Learned estimates of DFT results:

When a (211)-oriented surface of cubic Ca-Hg-Bi compound Ca4Hg3Bi (space group No. 229) is calculated with ML-r²SCAN, the workfunction is 3.03 eV.
We ran ML-r2SCAN, quasi-harmonic to first order on tetragonal Zr6C2N (space group No. 99) and found that its r²SCAN orientation-averaged coefficient of linear thermal expansion at room temperature is 5.5 ppm/°C.
When YZr4P5 (space group C2/c) is calculated with ML-r2SCAN+rVV10, the predicted bandgap energy is 0.00 eV.
When K0.5Ag0.5TaO3/K0.5Na0.5SbO3 on KTaO3(001) is calculated with an ML model of a dielectric-dependent hybrid with spin–orbit coupling (remark: this method failed a lab check), the electron barrier from K0.5Ag0.5TaO3 into K0.5Na0.5SbO3 is -2.15 eV.